{"formula": "Li2Ta2TeO9", "sg": "R3c", "case": "Li/Te site exchange, charge: 0", "xc": "ML-r2SCAN", "site-exchange energy for two neighboring atoms [eV]": 3.8}